Throughout this document, values are a machine-learned model's estimates of what the named functional would produce, not calculations or measurements. Some random noise has been added.

Property: solute segregation energy (energy with the dopant at its preferred interface site less that with it in the semiconductor); system: sulfur at a site normally held by Si located at the Si(110)/Ta₃Sn boundary (remark: an idealized interface); ML-r²SCAN value: -2.50 eV.
The ML-r²SCAN prediction for the interface segregation energy (referenced to the dopant inside the semiconductor, negative if the best interface site attracts it) of the P_Si substitutional defect at the a-Sc₂O₃/Si₃Ge(001) interface (remark: an idealized interface; a learned potential made the glass) is about -0.8 eV.
Note on hafnium at an interstitial site at the Si(100) face beneath a layer of YB₂ (relaxed from COD 1510853) (remark: an idealized interface): energy of segregation (dopant at the optimal interface site minus dopant in the semiconductor) with ML-r²SCAN is -2.13 eV.
In the case of an interface between VN and Si(111) containing the H_i defect (remark: an idealized interface), the dopant segregation energy from ML-r²SCAN is -1.22 eV.
The minimum segregation energy (interface minus semiconductor interior, at the most favourable site) that ML-r²SCAN assigns to the a-SiO₂/Si(100) heterointerface hosting substitutional selenium on the Si site (remark: an idealized interface; a learned potential made the glass) is -1.0 eV.
The ML-r²SCAN segregation energy per dopant atom for gallium occupying one Si site at the interface of Sn on Si(111) (remark: an idealized interface) is about -1.04 eV.
Turning to tin occupying one Si site at the junction of Sc₂Pt and Si(111) (remark: an idealized interface), the ML-r²SCAN solute segregation energy (energy with the dopant at its preferred interface site less that with it in the semiconductor) amounts to -0.2 eV.
